Estimates, from a fitted model

Columns: ML-estimated Debye temperature [kelvin]; ML-estimated thermal conductivity [W/m·K]; ML-estimated modulus of compression [GPa]
Fe2S2Y: 330 5.8 92
Pd2PrSn2: 220 19 96
V2Ge0.11As0.89C: 550 21 203
Ru2Sb: 300 9 195
Ru1.64Fe0.36CrSn: 380 4.0 205
MoO2.18F0.82: 320 10 41.0
Nb0.21Ti0.79Se2: 230 2.6 41.8
In3N (Pm-3m): 210 14 58
Rh0.86Ir0.14: 470 140 280
HfNi2Ti: 250 13 145
Re2Se8Si4: 200 2.8 29.6
SrSb3O7: 360 2.6 86
CeGe2Al2: 290 22 75
Sr2PbTe0.7W0.3O6: 330 1.1 109
GaIrLu: 220 15 138
Ge2KNi2: 240 21 38.0